Neural-network predictions for materials that may not exist

[ML-r²SCAN shifted to the HSE06 gap] Sm4BBiS9 (space group C2/c, monoclinic): ideal PCE at 0.5 μm absorber thickness (direct transitions only) = 5.6 %
[ML-r²SCAN+U shifted to the HSE06 gap] CrRbF4 (space group Cmmm, orthorhombic): ideal PCE at 0.5 μm absorber thickness (direct transitions only) = 0.0 %
[ML-r²SCAN+rVV10 shifted to the HSE06 gap] YCsRb2F6 (space group P21/c, monoclinic): ideal PCE at 0.5 μm absorber thickness (direct transitions only) = 0.1 %
[ML-r²SCAN+rVV10 shifted to the HSE06 gap] C20H36Cl2PdN12O8 (space group P-1, triclinic): ideal PCE at 0.5 μm absorber thickness (direct transitions only) = 0.0 %
[ML-r²SCAN shifted to the HSE06 gap] ErSb(P2O7)2 (space group Pna21): ideal PCE at 0.5 μm absorber thickness (direct transitions only) = 0.0 %
[ML-r²SCAN shifted to the HSE06 gap] TaTlF6 (space group Pa-3, cubic): ideal PCE at 0.5 μm absorber thickness (direct transitions only) = 0.0 %
[ML-r²SCAN+rVV10 shifted to the HSE06 gap] Cu3K2O2Cl (space group R-3m, rhombohedral): ideal PCE at 0.5 μm absorber thickness (direct transitions only) = 3.3 %
[ML-r²SCAN shifted to the HSE06 gap] ZrO(SeO3) (space group Ima2): ideal PCE at 0.5 μm absorber thickness (direct transitions only) = 0.0 %
[ML-r²SCAN shifted to the HSE06 gap with spin–orbit coupling] BiLiRb2Br6 (space group Fm-3m, cubic): ideal PCE at 0.5 μm absorber thickness (direct transitions only) = 2.9 %
[ML-r²SCAN shifted to the HSE06 gap] PdSrTeO6 (space group P312, trigonal): ideal PCE at 0.5 μm absorber thickness (direct transitions only) = 0.8 %
[ML-r²SCAN shifted to the HSE06 gap] Co4TiHf2Sb4 (space group I-42m, tetragonal): ideal PCE at 0.5 μm absorber thickness (direct transitions only) = 18.7 %
[ML-r²SCAN+rVV10 shifted to the HSE06 gap] Sr6SeS5 (space group C2/m): ideal PCE at 0.5 μm absorber thickness (direct transitions only) = 0.1 %
[ML-r²SCAN shifted to the HSE06 gap] Sc2CdS4 (space group P2/m, monoclinic): ideal PCE at 0.5 μm absorber thickness (direct transitions only) = 6.8 %
[ML-r²SCAN shifted to the HSE06 gap] CuSnSe2O6 (space group P21/c, monoclinic): ideal PCE at 0.5 μm absorber thickness (direct transitions only) = 0.8 %
[ML-r²SCAN+rVV10 shifted to the HSE06 gap] Sn12H22BiO14 (space group C2): ideal PCE at 0.5 μm absorber thickness (direct transitions only) = 6.7 %
[ML-r²SCAN shifted to the HSE06 gap with spin–orbit coupling] SnBi2Se4 (space group Cmcm, orthorhombic): ideal PCE at 0.5 μm absorber thickness (direct transitions only) = 8.2 %